Pm-3m VRh3(111) on Pbam Ru5Si3(010) / ML-r2SCAN+rVV10 (remark: this method failed a lab check) / work of separation 4.95 J/m²
Pca21 PtGeSe(010) on Fm-3m ThO2(111) / ML-r2SCAN+rVV10 (remark: this method failed a lab check) / work of separation 0.57 J/m²